Within ML-r2SCAN+rVV10 shifted to the HSE06 gap, tetragonal Rb2(SH)Cl (P4/nmm) is found to have a direct optical absorption onset E_onset at 1 μm⁻¹ of 5.01 eV.

AgAl5Te8 (I-42d) was studied in ML-r2SCAN+rVV10 shifted to the HSE06 gap, where its direct optical absorption onset E_onset at 1 μm⁻¹ equals 2.25 eV.

monoclinic Ba4Ce2In2O11 (Pm) was studied in ML-r2SCAN shifted to the HSE06 gap, where its direct optical absorption onset E_onset at 1 μm⁻¹ equals 4.16 eV.

cubic Mg2Zr2SiGe2O12 (P213) was studied in ML-r2SCAN shifted to the HSE06 gap, where its direct optical absorption onset E_onset at 1 μm⁻¹ equals 6.12 eV.

Within ML-r2SCAN+U shifted to the HSE06 gap, Sr4Ti4V3CuP12O48 (P42nm) is found to have a direct optical absorption onset E_onset at 1 μm⁻¹ of 3.22 eV.

Within ML-r2SCAN shifted to the HSE06 gap, NaCs2F3 (Pmn21) is found to have a direct optical absorption onset E_onset at 1 μm⁻¹ of 7.81 eV.

Within ML-r2SCAN+rVV10 shifted to the HSE06 gap, triclinic CsTiSe3 (P-1) is found to have a direct optical absorption onset E_onset at 1 μm⁻¹ of 1.65 eV.

Within ML-r2SCAN shifted to the HSE06 gap, Cs3BiF6 (C2/m) is found to have a direct optical absorption onset E_onset at 1 μm⁻¹ of 6.24 eV.

Ca2Mg4AsP3 (P-3m1) was studied in ML-r2SCAN+rVV10 shifted to the HSE06 gap, where its direct optical absorption onset E_onset at 1 μm⁻¹ equals 2.80 eV.

Within ML-r2SCAN+rVV10 shifted to the HSE06 gap, FrGdSe2 (R-3m) is found to have a direct optical absorption onset E_onset at 1 μm⁻¹ of 2.96 eV.

Within ML-r2SCAN+U+rVV10 shifted to the HSE06 gap, monoclinic Ca7Mg7Br32 (P21/c) is found to have a direct optical absorption onset E_onset at 1 μm⁻¹ of 3.59 eV.

monoclinic AgScOF2 (P21/c) was studied in ML-r2SCAN shifted to the HSE06 gap, where its direct optical absorption onset E_onset at 1 μm⁻¹ equals 4.42 eV.

Within ML-r2SCAN shifted to the HSE06 gap, triclinic K3Sb4O10(BO3) (P-1) is found to have a direct optical absorption onset E_onset at 1 μm⁻¹ of 4.42 eV.

orthorhombic Na2InF5 (Cmcm) was studied in ML-r2SCAN shifted to the HSE06 gap, where its direct optical absorption onset E_onset at 1 μm⁻¹ equals 7.40 eV.

Within ML-r2SCAN+rVV10 shifted to the HSE06 gap, triclinic SbRbS2 (P1) is found to have a direct optical absorption onset E_onset at 1 μm⁻¹ of 2.76 eV.

Within ML-r2SCAN shifted to the HSE06 gap, monoclinic KAgZrO3 (P21/m) is found to have a direct optical absorption onset E_onset at 1 μm⁻¹ of 4.05 eV.

C10H18FNO3 (P21) was studied in ML-r2SCAN+rVV10 shifted to the HSE06 gap, where its direct optical absorption onset E_onset at 1 μm⁻¹ equals 6.80 eV.

Within ML-r2SCAN+rVV10 shifted to the HSE06 gap, orthorhombic Sr3ScSb3 (Cmce) is found to have a direct optical absorption onset E_onset at 1 μm⁻¹ of 1.66 eV.

trigonal Cs3SrCa2Cl9 (P-3m1) was studied in ML-r2SCAN+rVV10 shifted to the HSE06 gap, where its direct optical absorption onset E_onset at 1 μm⁻¹ equals 6.91 eV.

monoclinic C8Rb2Ni2N12O (C2/c) was studied in ML-r2SCAN+rVV10 shifted to the HSE06 gap, where its direct optical absorption onset E_onset at 1 μm⁻¹ equals 4.22 eV.

Within ML-r2SCAN shifted to the HSE06 gap, rhombohedral Rb3Tl3SnO8 (R-3m) is found to have a direct optical absorption onset E_onset at 1 μm⁻¹ of 3.03 eV.

tetragonal TlHBr2 (I4/mcm) was studied in ML-r2SCAN+rVV10 shifted to the HSE06 gap, where its direct optical absorption onset E_onset at 1 μm⁻¹ equals 3.43 eV.

triclinic C32H22Br2N2O4Pt (P-1) was studied in ML-r2SCAN+rVV10 shifted to the HSE06 gap, where its direct optical absorption onset E_onset at 1 μm⁻¹ equals 2.55 eV.

monoclinic Fr4RbLi6As9Br8 (Cm) was studied in ML-r2SCAN+rVV10 shifted to the HSE06 gap, where its direct optical absorption onset E_onset at 1 μm⁻¹ equals 1.92 eV.